Surrogate-model predictions

crystal; space group; case; method; remark; result
β-Ga2O3; -; Si substituting for Ga and one Fe atom in an interstitial position on neighbouring sites; surrogate HSE06; -; binding energy (positive if they attract) (Si_Ga(+1) + Fe_i(+2) → Si_Ga–Fe_i(+3)) -0.74 eV
wurtzite AlN; -; Zn atom occupying an Al site next to a Be_i interstitial; ML-predicted HSE06; -; binding energy evaluated at mid-gap 1.76 eV
HfZrO4; Pc; extra, interstitial O atom beside Cu at a Zr site, an ordered alloy; ML-HSE06; -; complex binding energy for total charge +1 1.72 eV
TiSi2; -; Nb_Si-V_Si pair, C54; surrogate r2SCAN; -; long-range migration barrier 1.59 eV
polar orthorhombic HfO2; Pca21; nearest-neighbor pair of Ca replacing a Hf atom and Br on the O site; ML-estimated HSE06; shallow levels aren't counted; transition level below conduction band (+1/-1) 4.74 eV
wurtzite GaN; -; substitutional I on the N site adjacent to the Zr-on-Ga substitution; surrogate HSE06; -; complex binding energy with E_F at the valence band's top -0.94 eV
zinc-blende BAs; -; arsenic vacancy next to a chromium atom at an interstitial site; estimated HSE06; shallow levels aren't counted; E_C − ε(+1/0) 1.23 eV
bixbyite In2O3; Ia-3; zinc in place of one indium atom beside phosphorus replacing an indium atom; ML-predicted HSE06; -; pair binding energy at total charge +1 1.11 eV
Si2N2O; Cmc21; C substituting for N paired with substitutional Sc on the Si sublattice; ML-estimated HSE06; shallow levels aren't counted; -1/-2 charge-state transition energy above the VBM 3.71 eV
Si; -; vacancy-assisted Li on Si sites (with V_Si) in charge state +1, diamond-cubic; ML-estimated r2SCAN; -; migration barrier 1.4 eV
TiO2; -; Ca(Ti) diffusing via V(Ti) in the -6 charge state, rutile; ML-estimated r2SCAN; -; activation energy for migration 1.9 eV
tetragonal SrTiO3; I4/mcm; P on O's site next to Sc on Ti's site; ML-predicted HSE06; -; binding energy (positive if they attract) (between neutral defects) 1.92 eV